Output of a DFT surrogate for materials that may not exist (not first-principles results):

We ran ML-r²SCAN with HSE06 band edges on the point defect In_Cd in CdAl4As4S (space group R3m) (remark: further charges may be stable) and found that its (+/0) level relative to the valence band maximum is 2.08 eV.
We ran ML-r²SCAN on a learned potential's paths on oxygen vacancy migration in PbSO3 (lead sulfite) (space group Pnma) (ion charge: -2, path: the easiest) and found that its E_m is 0.37 eV.
When GaN(0001) with a Hf2Ga overlayer is calculated with ML-r²SCAN with HSE06 band edges (remark: this method failed a lab check), the Schottky barrier to the conduction band is 0.52 eV.
We ran ML-HSE06 + spin-orbit coupling on the InAlP (In fraction 0.75)/AlGaAs (Al fraction 0.6875) interface (substrate: GaAs(001)) (remark: this method failed a lab check) and found that its hole barrier from In0.75Al0.25P into Al0.6875Ga0.3125As is -0.15 eV.
When monolayer SnSe on Pt(111) is calculated with ML-r²SCAN+rVV10, the unrelaxed interfacial cleavage energy is 1.91 J/m^2.
We ran ML-r²SCAN+rVV10 on the (11-20) facet of NiTiTe2 (space group P3m1) and found that its work function φ is 4.67 eV.
When the point defect Zr_Ho in CsHoZnTe3 (space group Cmcm) is calculated with ML-r²SCAN+rVV10 with HSE06 band edges (remark: further charges may be stable; 4f levels left out), the (+/0) level relative to the valence band maximum is 1.15 eV.
We ran ML-r²SCAN+rVV10 on the Tl(0001)/Al2SiO5(001) interface (remark: this method failed a lab check) and found that its interfacial work of separation is 0.55 J/m^2.